- Bi2AlO5 in #15: ML-DD-r2SCANH with spin-orbit coupling estimated band gap 1.68 eV